Within ML-DFT-r2SCAN, orthorhombic RbCuO [Cmcm, No. 63] (remark: without LO-TO splitting) is found to have an ω_max(Γ) of 632 1/cm.